# A fitted model's guesses for possibly hypothetical materials (not first-principles results)

ML-r2SCAN predicts that amorphous Zn36In35Hf16Ge13 oxide (remark: a learned potential made the glass) has a low-frequency dielectric constant of 15.0.
ML-r2SCAN gives amorphous Hf69Al27Mg4 oxynitride with 56% N (remark: a learned potential made the glass) a low-frequency dielectric constant of 20.9.